Machine-learning estimates, not calculations

monoclinic HfO2, N interstitial carrying total charge -3 by surrogate r2SCAN -> hopping barrier for long-range diffusion 2.32 eV
zinc-blende GaP [F-43m], complex of N substituting for P and Ni on the Ga site by ML-predicted HSE06 -> binding energy (positive if they attract) (between neutral defects) 0.1 eV
wurtzite GaN [P63mc], 1NN complex of the Sr_Ga substitutional defect with Mn occupying one Ga site by ML-predicted HSE06 (remark: shallow levels aren't counted) -> 0/-1 level relative to the VBM 1.34 eV
4H-SiC, nearest-neighbor pair of substitutional Ti on the C sublattice and Pd in place of one Si atom by ML-estimated HSE06 -> binding energy evaluated at the valence band's top 1.47 eV
bulk 2H-WS2, La at a site normally held by W with the As_S substitutional defect as its nearest neighbour by ML-predicted HSE06 -> binding energy (positive if they attract) (between neutral defects) 0.8 eV
zircon-type ZrSiO4, C on O's site next to Sc on Si's site by estimated HSE06 -> binding energy (positive if they attract) (between neutral defects) 3.1 eV
wurtzite ZnO, complex of a C_O substitution and Zn substituting for O by estimated HSE06 (remark: shallow levels aren't counted) -> (+4/+3) level measured from the valence band maximum 0.48 eV
GeO2 [P42/mnm], S_O–V_O complex carrying total charge 0, rutile by ML-r2SCAN -> long-range migration barrier 3.63 eV
C [Fd-3m], N on C's site next to interstitial N by ML-predicted HSE06 (remark: shallow levels aren't counted) -> 0/-1 ionization level above the VBM 4.9 eV
beta-Ga2O3, V_O defect immediately neighbouring the Mo-on-Ga substitution by ML-HSE06 -> binding energy for Mo_Ga(+3) + v_O(+2) → Mo_Ga–v_O(+5) -1.85 eV
anatase TiO2 [I41/amd], W_Ti-V_O complex by ML-HSE06 -> neutral binding energy 0.16 eV
α-quartz SiO2 [P3221], nearest-neighbor pair of a potassium interstitial and arsenic in place of one silicon atom by surrogate HSE06 (remark: shallow levels aren't counted) -> transition level above valence band (+1/0) 3.02 eV